Does anyone have the ML-estimated longitudinal sound velocity of V2Ni4S3O18 handy?
It's 5.7 km/s.